Values estimated by a neural network (not first-principles results):

According to ML-r2SCAN, Co2 Fe12 La3 Ni4 Y3 (space group Amm2, No. 38) has a K0 of 99 GPa.
At the ML-r2SCAN level, a crystalline AgHf gate on amorphous Al2O3, with 7 interfacial O atoms per nm² (remark: a learned potential made the glass; this method failed a lab check) shows a metal gate effective work function of 3.82 eV.
At the ML-r2SCAN and r2SCAN+rVV10 level, Be1 Mg1 S1 Se1 (space group R3m, No. 160) shows a static k value of 7.1.
According to ML-r2SCAN, amorphous BaO/La2O3-doped Al2O3 (13.1 mol% BaO and 8.4 mol% La2O3) (remark: a learned potential made the glass) has a static k value of 10.3.
At the ML-r2SCAN level, amorphous Hf39Mg32Al29 oxynitride with 37% N (remark: a learned potential made the glass) shows a static k value of 15.3.
At the ML-r2SCAN level, Os3Be on amorphous ZrO2 (remark: a learned potential made the glass; this method failed a lab check) shows a metal gate effective work function of 4.33 eV.
At the ML-HSE06 + spin-orbit coupling level, In0.5625Ga0.4375As/AlAs on InP(001) (remark: this method failed a lab check) shows a valence band step from the second layer to the first layer of 0.41 eV.
At the ML-r2SCAN+rVV10 level, Ge5 In5 P16 Se4 (space group P2_1/c, No. 14) shows a K0 of 41.7 GPa.
According to ML-r2SCAN+rVV10 with HSE06 band edges, W(110) on a BiOCl(001) substrate has an electron Schottky barrier of -0.11 eV.
According to ML-r2SCAN, the (10-10) Pt1 Ti3 surface (space group P6_3/mmc, No. 194) has a work function of 3.95 eV.
According to ML-r2SCAN+rVV10, CdSb6S8I4 (space group P-1) has a mh of 1.48 m0.
At the ML-HSE06 level, Ac1 La2 Te6 Tl3 (space group C2/m, No. 12) shows an electronic dielectric constant of 7.98.
According to ML-HSE06, Ir1 O7 P3 (space group P2_1/c, No. 14) has an estimated band gap of 3.99 eV.
At the ML-r2SCAN+rVV10 level, Cu3Au(111) on a BaO-ended BaZrO3(001) substrate (remark: this method failed a lab check) shows a separation work of 0.81 J/m^2.
At the ML-HSE06 level, C28H20Br6CoN4 (space group P-1, No. 2) shows an estimated band gap of 2.98 eV.
According to an ML model of a dielectric-dependent hybrid + spin-orbit coupling, the β-Al0.75Ga1.25O3/β-AlIn0.5Ga0.5O3 heterojunction, strained to β-Ga2O3 (−201) (remark: this method failed a lab check) has a valence band step from the second layer to the first layer of -0.35 eV.